Machine-learning estimates for materials that may not exist (not calculations).

ML-r²SCAN run on B2TeO6 (P21/c, no. 14) finished: formation energy = -1.81 eV per atom
ML-r2SCAN+rVV10 with HSE06 band edges run on TmTl(111)/MgO(100) contact (remark: this method failed a lab check; 4f levels left out) finished: n-type barrier height = 1.73 eV
ML-HSE06+SOC run on AlAs/CdS0.4375Se0.5625 on GaSb(001) (remark: this method failed a lab check) finished: electron barrier from the first layer into the second layer = -0.63 eV
ML-r²SCAN run on NbRh2Pt6 (P42/mnm) finished: formation energy = -0.38 eV per atom
ML-r²SCAN run on YRh on BP(110) finished: interfacial energy γ = 0.46 J m⁻²
ML-r2SCAN+rVV10 run on bilayer of HgAl2Se4 (remark: this method failed a lab check) finished: work of adhesion = 0.289 J m⁻²
ML-r²SCAN run on K3Ta2O7 (I4/mmm, no. 139), (112)-oriented surface finished: E_vac − E_F = 5.25 eV
ML-HSE run on Si2Lu2As4O13 (Pba2) finished: static relative permittivity = 6.7
ML-r2SCAN with HSE06 band edges run on Sr3Al3Ge2SbO14 (P321), Li on Sr's site, in the growth that favours it most (remark: further charges may be stable) finished: midgap formation energy = 1.31 eV
ML-r²SCAN run on RbLaW2O8 (R3m) finished: CBM effective mass = 3.6 m_e
ML-r²SCAN run on VCr2Ge (Ama2) finished: plasma frequency = 2.93 eV
ML-r2SCAN+rVV10 run on Lu2SI2 (P-3m1, no. 164), (0001)-oriented surface finished: surface formation energy = 0.12 J m⁻²
ML-HSE run on Li5Nb2S4I9 (Immm), Te on I's site (remark: further charges may be stable) finished: (0/-) thermodynamic transition level above the valence band edge = 0.97 eV
ML-r2SCAN+rVV10 run on SnS monolayer/Cr(110) interface finished: work of separation without relaxation = 4.24 J m⁻²
ML-r²SCAN run on a-SiO2/a-HfO2 (oxide layer: 50% Tc + 50% Pa) (remark: a learned potential made the glass; this method failed a lab check; the HfO2 is largely crystalline) finished: shift in threshold voltage = -0.269 V
ML-GGA-PBEsol run on Mg3Co2Al7 (C2/c, no. 15) finished: bulk resistivity at room temperature = 31.3 μΩ cm
ML-r2SCAN with HSE06's shift run on amorphous Hf61La17Si14W8 oxide (remark: a learned potential made the glass; this method failed a lab check) finished: predicted Tauc gap = 4.57 eV
ML-r²SCAN run on Sr2GeAs2O9 (P21, no. 4) finished: ε_elec from r2SCAN = 3.02
ML-r²SCAN run on Nb9Pd4Ir (P4/mmm), (107) surface finished: surface formation energy = 2.28 J m⁻²
ML-r2SCAN+rVV10 run on K2CaHg2Se5 (C2/m) finished: predicted energy band gap = 0.98 eV
ML-r²SCAN run on Ca45Cd3N32 (R3), (11-20) surface finished: surface formation energy = 0.98 J m⁻²
ML-r2SCAN, from the Fermi surface run on Fe3Ir13 (Im-3m, no. 229) finished: average plasma frequency ω_p = 4.47 eV
ML-r²SCAN run on Sr10MgTiAl8Pt6 (P4/mmm) finished: bulk modulus B_0 = 44.5 GPa
ML-r²SCAN run on Sc8Ni2AgAs9Rh4 (I-4m2, no. 119) finished: plasma frequency = 2.44 eV